Calculated results with some random noise added

monoclinic HfO2 (space group P21/c), La on Hf's site next to Sr on Hf's site by approximate hybrid DFT (HSE06) (remark: the host may rearrange around La_Hf–Sr_Hf(0); the host may rearrange around Sr_Hf(0)) → association energy (neutral pair from neutral constituents, positive means attraction) 0.7 eV
4H-SiC (space group P63mc), Al on Si's site next to vanadium (V, which isn't a vacancy) on Si's site by approximate hybrid DFT (HSE06) → ε(0/−1) − Ev 1.53 eV
α-quartz SiO2 (space group P3221), Zr on Si's site next to a vacancy of O by approximate hybrid DFT (HSE06) → association energy (neutral pair from neutral constituents, positive means attraction) 0.03 eV
β-gallium(III) oxide (space group #12), complex of an oxygen interstitial and tin substituting for gallium by approximate hybrid DFT (HSE06) → association energy (Sn_Ga (q = +1) + Oᵢ (q = -2) -> (Sn_Ga-Oᵢ) (q = -1), positive means attraction) 1.2 eV
HfSiO₄ (hafnium silicate) (space group #141), complex of hydrogen in an interstitial position and fluorine substituting for oxygen by approximate hybrid DFT (HSE06) → association energy (Fermi level in the middle of the gap, positive means attraction) -0.1 eV
wurtzite ZnO (space group P63mc), Cl on O's site next to Mg on Zn's site by approximate hybrid DFT (HSE06) → association energy (neutral pair from neutral constituents, positive means attraction) 0.05 eV
InGaZnO4 (space group P2/m), Al on Ga's site next to Sn on Ga's site, an ordered alloy by approximate hybrid DFT (HSE06) → association energy (neutral pair from neutral constituents, positive means attraction) 0.17 eV
θ-Al2O3 (space group C2/m), Si on Al's site next to a vacancy of O by approximate hybrid DFT (HSE06) → association energy (Si_Al (q = 0) + V_O (q = 0) -> (Si_Al-V_O) (q = 0), positive means attraction) 1.26 eV
GaN (gallium nitride), complex of a vacancy on the nitrogen sublattice and tin substituting for gallium by approximate hybrid DFT (HSE06) → association energy (Fermi level at the conduction band minimum, positive means attraction) 1.61 eV
AlN (aluminum nitride), complex of titanium substituting for aluminum and silicon substituting for aluminum by approximate hybrid DFT (HSE06) → association energy (Si_Al (q = +1) + Ti_Al (q = +1) -> (Si_Al-Ti_Al) (q = +2), positive means attraction) -0.6 eV
LiTaO3 (space group R3c), Al migration by the interstitial mechanism, rhombohedral, charge +3 by approximate DFT (r2SCAN) → ΔEm for migration in the (0 0 1) plane 2.03 eV
CdTe (cadmium telluride), diffusion of cadmium-site titanium via cadmium vacancies, neutral by approximate hybrid DFT (HSE06) → ΔEm for 3D migration 1.61 eV
monoclinic zirconium dioxide, diffusion of oxygen-site fluorine via oxygen vacancies, +3 charge state by approximate DFT (r2SCAN) (remark: The guest and the vacancy have formal charges of one sign, so they may repel, and be kept together only by the definition) → ΔEm for migration in the (1 0 0) plane 1.27 eV
cubic diamond (carbon), arsenic-vacancy complex by approximate hybrid DFT (HSE06) → association energy (As_C (q = +1) + V_C (q = -1) -> (As_C-V_C) (q = 0), positive means attraction) 7.32 eV
diamond cubic Si (space group Fd-3m), Al on Si's site next to Pt on Si's site by approximate hybrid DFT (HSE06) → association energy (Fermi level in the middle of the gap, positive means attraction) 0.7 eV
cubic yttria (space group #206), complex of a vacancy on the oxygen sublattice and silicon substituting for yttrium by approximate hybrid DFT (HSE06) → association energy (Si_Y (q = -1) + V_O (q = 0) -> (Si_Y-V_O) (q = -1), positive means attraction) 0.52 eV
α-tin monoxide (space group #129), complex of hydrogen in an interstitial position and yttrium substituting for tin by approximate hybrid DFT (HSE06) → association energy (Y_Sn (q = +1) + Hᵢ (q = +1) + 2 e⁻ -> (Y_Sn-Hᵢ) (q = 0), positive means attraction) 1.76 eV
CuAu-I ordered InGaAs2 (space group P-4m2), C on As's site next to Si on In's site, an ordered alloy by approximate hybrid DFT (HSE06) (remark: C_As–Si_In(0) can rearrange into a lower defect) → association energy (neutral pair from neutral constituents, positive means attraction) 0.66 eV
AlAs (aluminum arsenide), complex of a vacancy on the arsenic sublattice and beryllium substituting for aluminum by approximate hybrid DFT (HSE06) (remark: the host may rearrange around Be_Al–v_As(-2)) → ε(−1/−2) − Ev 1.99 eV
HfZrO4 (space group Pc), C on O's site next to interstitial H, an ordered alloy by approximate hybrid DFT (HSE06) → association energy (C_O (q = -2) + Hᵢ (q = +1) -> (C_O-Hᵢ) (q = -1), positive means attraction) 1.48 eV
GaAs (gallium arsenide), complex of a vacancy on the arsenic sublattice and selenium substituting for arsenic by approximate hybrid DFT (HSE06) (remark: Se_As–v_As can rearrange into a lower defect; v_As can rearrange into a lower defect) → association energy (Se_As (q = +1) + V_As (q = +1) -> (Se_As-V_As) (q = +2), positive means attraction) -0.41 eV
anatase titanium dioxide (space group #141), complex of hydrogen in an interstitial position and a vacancy on the oxygen sublattice by approximate hybrid DFT (HSE06) (remark: the atom fills the vacancy) → association energy (neutral pair from neutral constituents, positive means attraction) 0.97 eV